# Predictions of a model fitted to DFT for known or invented materials

Al$_{0.5625}$Ga$_{0.4375}$As$_{0.3125}$Sb$_{0.6875}$/InAlAs (93.75% In) heterojunction on In$_{0.3125}$Ga$_{0.6875}$Sb(001)
functional: ML-HSE06 + SOC
remark: this method failed a lab check
valence band step from the second layer to the first layer: 0.26 eV